This document contains no calculations or measurements, only machine-learned estimates of what each named method would give. Some random noise has been added.

According to ML-predicted r2SCAN, the bulk-to-interface segregation energy for Zn at a site normally held by Ge at the plane of contact between Sn (white tin) and Ge(111) (remark: an idealized interface) equals -0.25 eV.
Estimated pairing energy (isolated neutral defects minus neutral pair, positive if bound) for interstitial Zn directly beside the Ag-on-Si substitution in silicon (ML-predicted HSE06): about 2.17 eV.
For the relaxed adhesion energy (work per area to split the interface, minimized over which surface keeps the impurity) of the Ag(001)/tetragonal zirconia-type ZrO2(001) interface with Cl at 9.3 atoms per nm² (remark: this method failed a lab check: a work of adhesion's change between two substrates), ML-predicted r2SCAN+rVV10 yields about 0.4 J/m².
For Ru(0001)/B-ended NbB2(0001) (aluminium diboride structure) with F at a coverage of 0.56 ML between film and substrate (remark: not checked against measurements), the work of separation expected from ML-predicted r2SCAN is 0.25 J/m².
ML-predicted r2SCAN puts the film-substrate work of separation (including relaxation, with the impurity remaining on the surface where it is more stable) for an overlayer of Nb(110) on ζ-Fe2N-type Mo2C(111) with 8.2 atoms/nm² of H at the buried interface (remark: not checked against measurements) at 2.9 J/m².
For a system consisting of a defect pair in bixbyite Y2O3 with an extra Au atom between lattice sites next to the F_i defect, the ML-predicted HSE06 neutral-state binding energy is 1.71 eV.
For YSn3 (relaxed from COD 4343790) on SiGe(001) with interstitial Cl at the interface (remark: an idealized interface), ML-predicted r2SCAN gives the segregation energy (energy change on moving the dopant from inside the semiconductor to its most stable interface site) as about -4.6 eV.
The pair stabilization energy (energy saved by combining two neutral defects into a neutral complex) for an extra Ni atom between lattice sites with Al substituting for La as its nearest neighbour in La2O3 (P-3m1), according to ML-predicted HSE06, is about 1.48 eV.
In ML-predicted HSE06, the association energy (energy released on pairing, with all species neutral) associated with Si (Fd-3m) with one Ti atom in an interstitial position sitting right next to interstitial F is 0.99 eV.
Our ML-predicted HSE06 estimate of the pair binding energy (neutral charge states, negative if unbound) for a pair of adjacent defects in cubic BN comprising a single Ta interstitial and substitutional Re on the B site is 3.36 eV.
Estimated capture energy (drop in energy on adding one neutral interstitial to the neutral cluster) for a cluster of one Te substituted next to a vacancy in Ge with C at an interstitial site attached (ML-predicted HSE06): about 3.3 eV.
